A fitted model's guesses for materials that may not exist

[ML-r²SCAN] manganese rhenium germanide MnRe2Ge3 (#5): volumetric mass density = 12 g/cm3